Learned estimates of DFT results for real and hypothetical materials

1. Cs2Pd3Se4 (cesium palladium selenide) (Fmmm, orthorhombic), neutral Se monovacancy (V_Se), Se-rich chemical potentials: ML-r2SCAN+rVV10 defect formation energy 2.4 eV
2. Yb2Ta2O7 (ytterbium tantalum oxide) (Fd-3m, cubic), neutral O monovacancy (V_O), O-rich chemical potentials: ML-r2SCANh defect formation energy 6.1 eV
3. P16S7 (I-43m, cubic), neutral P monovacancy (V_P), P-rich chemical potentials: ML-r2SCAN defect formation energy 0.9 eV
4. ScGaTeO6 (P-31c), neutral O vacancy, O-rich: ML-r2SCAN defect formation energy 3.1 eV
5. Ca4InGaO7 (calcium indium gallium oxide) (P6_3/mmc, hexagonal), neutral Ga monovacancy (V_Ga), Ga-rich chemical potentials: ML-r2SCAN defect formation energy 8.2 eV
6. Ag3NMoO3 (R3c, rhombohedral), neutral N monovacancy (V_N), N-rich chemical potentials: ML-r2SCAN defect formation energy 1.5 eV
7. Ca2RuPO6 (I4/m, tetragonal), neutral O monovacancy (V_O), O-rich chemical potentials: ML-r2SCAN defect formation energy 4.2 eV
8. CsCr2N3 (P4/nmm), neutral N vacancy, N-rich: ML-r2SCAN defect formation energy 1.8 eV
9. TiAu intermetallic (Pmma, orthorhombic), neutral Au monovacancy (V_Au), Au-rich chemical potentials: ML-r2SCAN defect formation energy 2.3 eV
10. Y5HfC6 (yttrium hafnium carbide) (C2/m, monoclinic), neutral C monovacancy (V_C), C-rich chemical potentials: ML-r2SCAN defect formation energy 0.0 eV
11. Ba3Nb4Zn3O16 (barium niobium zinc oxide) (Cmce, orthorhombic), neutral O monovacancy (V_O), O-rich chemical potentials: ML-r2SCAN defect formation energy 5.2 eV
12. MgSiN2 (magnesium silicon nitride) (R-3m, rhombohedral), neutral N monovacancy (V_N), N-rich chemical potentials: ML-r2SCAN defect formation energy 5.6 eV